At the ML-r²SCAN+D3 level, amorphous Ge$_{0.72}$Si$_{0.14}$S$_{0.14}$ (remark: a learned potential made the glass) shows a ΔE$_{form}$ of -0.12 eV/atom. According to ML-r²SCAN+rVV10, La$_{5}$Se$_{8}$ (No. 216) has a B$_{0}$ of 47.9 GPa.